These calculated values have been blurred a little, so none is exact

## baddeleyite-type HfO2, Ba–vacancy defect pair (Ba_Hf–v_O)
approximate HSE06 hybrid DFT results
remark: the host may rearrange around Ba_Hf(0)
Eb for neutral pair from neutral constituents (energy released on pairing): 7.78 eV